Machine-learning estimates, not calculations

{"formula": "cubic ScPtSb(110) grown on orthorhombic ScAlN2(100) [wurtzite (11-20)]", "xc": "estimated r²SCAN+rVV10", "interfacial work of separation [J m⁻²]": 1.68}